A fitted model's guesses for possibly hypothetical materials:

Crystal, Symmetry, Theory, Long-wavelength birefringence
monoclinic BiBa6Sb2At3, "C2/m, monoclinic", ML-r2SCAN+rVV10 shifted to the HSE06 gap, 0.035
orthorhombic CdNa2Te2, "Ibam, orthorhombic", ML-r2SCAN+rVV10 shifted to the HSE06 gap, 0.088
AcMnF6, I4/mmm, ML-r2SCAN+U shifted to the HSE06 gap, 0.043
monoclinic UMgCd2O6, "P21/c, monoclinic", ML-r2SCAN shifted to the HSE06 gap+SOC, 0.043
rhombohedral Bi6SnS10, "R-3m, rhombohedral", ML-r2SCAN+rVV10 shifted to the HSE06 gap, 0.233
orthorhombic BeCa2As2, "Ibam, orthorhombic", ML-r2SCAN+rVV10 shifted to the HSE06 gap, 0.138
trigonal CoLiFr2H6, "P-3m1, trigonal", ML-r2SCAN shifted to the HSE06 gap, 0.0246
orthorhombic Al4SrSe7, "Pmn21, orthorhombic", ML-r2SCAN+rVV10 shifted to the HSE06 gap, 0.042
orthorhombic AlZnRbF6, "Imma, orthorhombic", ML-r2SCAN shifted to the HSE06 gap, 0.0042
monoclinic C9H6ISi, "P21/c, monoclinic", ML-r2SCAN+rVV10 shifted to the HSE06 gap, 0.37
monoclinic Zr3Ca2O8, "C2/m, monoclinic", ML-r2SCAN shifted to the HSE06 gap, 0.092
Cu3TaSe3Te, R3m, ML-r2SCAN shifted to the HSE06 gap, 0.040
FrCuS, Cmcm, ML-r2SCAN+rVV10 shifted to the HSE06 gap, 0.34
tetragonal LiNaTe, "P4/nmm, tetragonal", ML-r2SCAN shifted to the HSE06 gap+SOC, 0.0143
orthorhombic GaSrLi3Se4, "Pnma, orthorhombic", ML-r2SCAN+rVV10 shifted to the HSE06 gap, 0.036
SrSc4Fe3Cu2O13, P63/mmc, ML-r2SCAN+U shifted to the HSE06 gap, 0.070